These calculated values have been blurred a little, so none is exact

1. 4H-silicon carbide [P6₃mc], Be–B complex (Be_{Si}–B_{C}): approximate DFT-HSE06 (remark: B_C–Be_Si can rearrange into a lower defect) binding energy of the complex (Fermi level in the middle of the gap, positive if bound) 0.45 eV
2. C [Fd-3m], O on C's site next to Sn on C's site: approximate DFT-HSE06 binding energy of the complex (Fermi level at the valence band maximum, positive if bound) 2.7 eV
3. zircon-type ZrSiO₄, vacancy–Y complex (Va_{O}–Y_{Zr}): approximate DFT-HSE06 binding energy of the complex (Fermi level at the host's own trapped electron's level, positive if bound) -0.73 eV
4. hafnium oxide [Pca2₁], La–Al complex (La_{Hf}–Al_{Hf}): approximate DFT-HSE06 (remark: the host may rearrange around Al_Hf–La_Hf(+1); the host may rearrange around Al_Hf–La_Hf(0)) trap level E_t − E_v (+/0) 0.2 eV
5. diamond cubic silicon, Ni–N complex (Niᵢ–N_{Si}): approximate DFT-HSE06 (remark: the host may rearrange around N_Si–Ni_i(0); the host may rearrange around N_Si–Ni_i(-1)) trap level E_t − E_v (0/-) 0.58 eV
6. HZO [Pc], La–Al complex (La_{Zr}–Al_{Hf}), ordered mixed crystal: approximate DFT-HSE06 (remark: Al_Hf–La_Zr(0) can rearrange into a lower defect; the host may rearrange around Al_Hf–La_Zr(0); Al_Hf–La_Zr can rearrange into a lower defect) binding energy of the complex (neutral defects, positive if bound) 1.44 eV
7. monoclinic zirconia [P2₁/c], H–Nb complex (Hᵢ–Nb_{Zr}): approximate DFT-HSE06 binding energy of the complex (Nb_{Zr}[0] + Hᵢ[-] ⇌ (Nb_{Zr}-Hᵢ)[-], positive if bound) 0.24 eV
8. wurtzite gallium nitride, vacancy–P complex (Va_{Ga}–P_{N}): approximate DFT-HSE06 (remark: P_N–v_Ga(0) can rearrange into a lower defect; P_N–v_Ga can rearrange into a lower defect) trap level E_t − E_v (0/-) 0.81 eV
9. rhombohedral LaAlO3 [R-3c], Ca on La's site next to interstitial H: approximate DFT-HSE06 trap depth E_c − E_t (+/0) 5.33 eV
10. wurtzite aluminum nitride, Zn–Mg complex (Zn_{Al}–Mg_{Al}): approximate DFT-HSE06 binding energy of the complex (Mg_{Al}[-] + Zn_{Al}[0] ⇌ (Mg_{Al}-Zn_{Al})[-], positive if bound) 0.43 eV
11. IGZO [P2/m], H–Mg complex (Hᵢ–Mg_{Zn}), ordered mixed crystal: approximate DFT-HSE06 binding energy of the complex (neutral defects, positive if bound) 0.14 eV
12. zinc-blende ZnTe [F-43m], Ni interstitial migration, neutral: approximate DFT-r2SCAN migration energy (E_m) for three-dimensional transport 0.46 eV